# Surrogate-model predictions for materials that may not exist (not calculations)

| Compound | Theory | Remark | Result |
|---|---|---|---|
| monoclinic MoO2 (10-1) contact to rhombohedral BaTiF6 (10-10) | ML-r²SCAN+rVV10 with HSE06 band edges | this method failed a lab check | electron Schottky barrier 0.9 eV |
| amorphous In39Hf36Si25 oxide | ML-r²SCAN+rVV10 | a learned potential made the glass | density 6.7 g/cm^3 |
| film of tetragonal MgF2 (100) on orthorhombic YCuS2 (100) | ML-r²SCAN+rVV10 with HSE06 band edges | - | valence-band offset (MgF2 minus YCuS2) -5.5 eV |
| KNbO3/SrHf0.25Zr0.75O3, coherently strained to (001)-oriented BaTiO3 | an ML model of a dielectric-dependent hybrid + spin-orbit coupling | this method failed a lab check | valence-band offset (KNbO3 minus SrZr0.75Hf0.25O3) 0.5 eV |